Machine-learning estimates, not calculations

With estimated r2SCAN+rVV10, we obtain for P-6m2 LiPd(0001) on Im-3m W(110) an ideal work of separation (W_sep) of 4 J/m^2. Calculations on cubic Ni3Ge(100) on a hexagonal CaIn2P2(0001) substrate with estimated r2SCAN+rVV10 (remark: this method failed a lab check: work of separation) yield an ideal work of separation (W_sep) of 3 J/m^2. Calculations on α-Pt2Si(101) on a rhombohedral Ag3AsSe3(11-20) substrate with estimated r2SCAN+rVV10 (remark: this method failed a lab check: work of separation) yield an ideal work of separation (W_sep) of 1.4 J/m^2. With estimated r2SCAN+rVV10, we obtain for orthorhombic Ag3Sn(001) on a monoclinic Ni5Ge3(100) substrate an ideal work of separation (W_sep) of 2.3 J/m^2.